Learned estimates of DFT results (not simulated directly)

Within ML-r²SCAN with HSE06 band edges, ScPd2Ga on AlGaN2(10-10) (remark: this method failed a lab check) is found to have an electron barrier of 1.70 eV.